# ML estimates for materials that may not exist

When a La3Nb/Al2O3 stack is calculated with ML-r²SCAN (remark: a learned potential made the glass; this method failed a lab check), the effective work function is 3.4 eV.
We ran ML-r²SCAN on a CuSc/Al2O3 stack (remark: a learned potential made the glass; this method failed a lab check) and found that its effective work function is 3.5 eV.
We ran ML-r²SCAN on crystalline NbScPd2 on amorphous Al2O3 with 4.5 O/nm² between them (remark: a learned potential made the glass; this method failed a lab check) and found that its effective work function is 4.1 eV.
We ran ML-r²SCAN on a Ta3Zn/ZrO2 stack, with 2 O/nm² at the interface (remark: a learned potential made the glass; this method failed a lab check) and found that its effective work function is 3.9 eV.
We ran ML-r²SCAN on an Y/Al2O3 stack, with 4.5 O/nm² at the interface (remark: a learned potential made the glass; this method failed a lab check) and found that its effective work function is 3.3 eV.
When a Mo3Ta/Al2O3 stack, with 2 O/nm² at the interface is calculated with ML-r²SCAN (remark: a learned potential made the glass; this method failed a lab check), the effective work function is 4.1 eV.
When a crystalline AgNi/HfO2 stack is calculated with ML-r²SCAN (remark: a learned potential made the glass; this method failed a lab check), the effective work function is 4.4 eV.
We ran ML-r²SCAN on a Hf3Nb/Al2O3 stack, with 2 O/nm² at the interface (remark: a learned potential made the glass; this method failed a lab check) and found that its effective work function is 3.7 eV.
When a Pt3Ni/HfO2 stack, with 7 O/nm² at the interface is calculated with ML-r²SCAN (remark: a learned potential made the glass; this method failed a lab check), the effective work function is 6.1 eV.
When a largely disordered PbPd/Al2O3 stack, with 7 O/nm² at the interface is calculated with ML-r²SCAN (remark: a learned potential made the glass; this method failed a lab check), the effective work function is 5.5 eV.
When a crystalline WTiC2/ZrO2 stack, with 7 O/nm² at the interface is calculated with ML-r²SCAN (remark: a learned potential made the glass; this method failed a lab check), the effective work function is 4.1 eV.
When largely disordered Zr3Os on amorphous HfO2 is calculated with ML-r²SCAN (remark: a learned potential made the glass; this method failed a lab check), the effective work function is 3.6 eV.
When FeIr on amorphous ZrO2 is calculated with ML-r²SCAN (remark: a learned potential made the glass; this method failed a lab check), the effective work function is 4.6 eV.
We ran ML-r²SCAN on a crystalline Zr3WN4/Al2O3 stack (remark: a learned potential made the glass; this method failed a lab check) and found that its effective work function is 4.5 eV.
When a Ru3Ir/ZrO2 stack, with 7 O/nm² at the interface is calculated with ML-r²SCAN (remark: a learned potential made the glass; this method failed a lab check), the effective work function is 5.5 eV.
When a HfPt/HfSiO4 stack, with 2 O/nm² at the interface is calculated with ML-r²SCAN (remark: a learned potential made the glass; this method failed a lab check), the effective work function is 4.1 eV.